A fitted model's guesses for possibly hypothetical materials (not first-principles results)

Compound & Symmetry & System & Theory & Remark & Result \\
\hline
MgEr/AlN(000$\bar{1}$) Schottky contact & - & - & ML-r²SCAN & - & specific interface energy γ$_i$ 1.03 J/m² \\
orthorhombic Ca$_8$Ba$_{12}$Ge$_5$Te$_{10}$ & Aem2 & - & ML-G0W0 with spin-orbit coupling & - & predicted band gap E$_g$ 0.96 eV \\
triclinic Mn$_3$Ge$_9$O$_{20}$ & P1 & - & ML-HSE & - & high-frequency dielectric constant 3.57 \\
ZnZrNb2O8 & P2 & interstitial H, in the growth that favours it most & ML-r2SCAN with HSE06 band edges & further charges may be stable & defect formation energy with E$_F$ halfway between the VBM and CBM -0.23 eV \\
Hf2SiN & P63/mmc & (10-10) surface & an ML model of the study of adsorption in HSE06 (starting from r2SCAN's structures) & - & E$_{ads}$ of HCOO (HSE06) -2.97 eV \\
AgNbO3 & P4/mbm & - & ML-HSE & - & high-frequency dielectric constant 6.03 \\
MoNi$_3$/InAlP$_2$(001) Schottky contact & - & - & ML-r2SCAN with HSE06 band edges & this method failed a lab check & Schottky barrier Φ$_n$ 1.13 eV \\
amorphous Mg-Sc-Si-Ta-O (cation ratio Mg:Sc:Si:Ta = 45:26:24:5) & - & - & ML-r²SCAN & a learned potential made the glass & form. energy -3.13 eV atom⁻¹ \\
BAsO4 & P3121 & F on O's site, in the growth that favours it most & ML-r2SCAN with HSE06 band edges & further charges may be stable & defect formation energy with E$_F$ halfway between the VBM and CBM 1.50 eV \\
Ti3Ru on amorphous HfSiO4 & - & - & ML-r²SCAN & a learned potential made the glass & unrelaxed W$_{ad}$ 2.87 J/m² \\
monoclinic CuHPO$_3$·2H$_2$O & P2$_1$/c & - & ML-r2SCAN+rVV10 & - & predicted band gap E$_g$ 1.65 eV \\
AgBiO3 & R-3 & - & ML-HSE & - & predicted band gap E$_g$ 0.05 eV \\
RhO$_2$/BP(001) Schottky contact & - & - & ML-r²SCAN & - & specific interface energy γ$_i$ -2.89 J/m² \\
K$_{0.5}$Ag$_{0.5}$Ta$_{0.5}$Nb$_{0.5}$O$_3$/K$_{0.5}$Na$_{0.5}$Ta$_{0.5}$Nb$_{0.5}$O$_3$ interface, coherently strained to (001)-oriented SrZrO$_3$ & - & - & an ML model of a dielectric-dependent hybrid + spin-orbit coupling & this method failed a lab check & valence-band offset (K$_{0.5}$Ag$_{0.5}$Ta$_{0.5}$Nb$_{0.5}$O$_3$ minus K$_{0.5}$Na$_{0.5}$Ta$_{0.5}$Nb$_{0.5}$O$_3$) 0.16 eV \\
monoclinic N$_3$H$_{12}$Al$_2$V$_3$O$_{12}$ & C2/c & - & ML-r²SCAN & - & predicted band gap E$_g$ 3.52 eV \\
amorphous Al-La-Si-O (cation ratio Al:La:Si = 49:46:5) & - & - & ML-r²SCAN & a learned potential made the glass & predicted energy gap including band tails 4.14 eV \\